At the ML-DFT (r2SCAN) level, MgGa2Ir6Pd3 in P4_2/mcm shows a bulk modulus B_0 of 244 GPa.
According to ML-DFT (r2SCAN), Li2BaPbO4 in I-42m has a bulk modulus B_0 of 70 GPa.